Estimates from a network trained on simulations for materials that may not exist:

We ran ML-HSE06 + spin-orbit coupling on InAs0.375P0.625/Zn0.25Mg0.75Se on InP(001) (remark: this method failed a lab check) and found that its ΔE$_{c}$ (Zn$_{0.25}$Mg$_{0.75}$Se relative to InAs$_{0.375}$P$_{0.625}$) is 0.81 eV.
We ran ML-r2SCAN on Co$_{52}$Fe$_{41}$P$_{7}$ glass (remark: a learned potential made the glass; the modulus is about 15% above a fully relaxed glass's) and found that its E is 156 GPa.
When a Sr/c-BN(110) Schottky contact is calculated with ML-r2SCAN with HSE06 band edges (remark: this method failed a lab check), the n-type SBH is 1.67 eV.
When the amorphous SiO$_{2}$/HfO$_{2}$ interface modified by an oxide layer of 75 at.% Ac and 25 at.% Ge on a cation basis is calculated with ML-r2SCAN (remark: a learned potential made the glass; this method failed a lab check; the HfO2 is largely crystalline), the threshold voltage shift is -0.531 V.
When interstitial N (N$_{i}$) diffusion in orthorhombic ordered Sc$_{0.5}$Ga$_{0.5}$N (Pmc2$_{1}$, orthorhombic) (path: the easiest) is calculated with ML-HSE06 on a learned potential's paths, the migration barrier E$_{m}$ is 1.28 eV.
We ran ML-HSE06 on the (001) orthorhombic ordered IrTe$_{0.5}$S$_{1.5}$ surface (Pnma, orthorhombic) (from the bulk band edges) and found that its E$_{vac}$ − E$_{VBM}$ is 5.70 eV.
When C2/m Ni3Sn4(001) on Pnma SrV2O6(001) is calculated with ML-r2SCAN+rVV10 with HSE06 band edges (remark: this method failed a lab check), the n-type SBH is 0.58 eV.
We ran ML-r2SCAN+rVV10 on amorphous 52.4TiO$_{2}$-28.6TeO$_{2}$-11.3La$_{2}$O$_{3}$-7.7Bi$_{2}$O$_{3}$ (mol%) (remark: a learned potential made the glass) and found that its E is 73 GPa.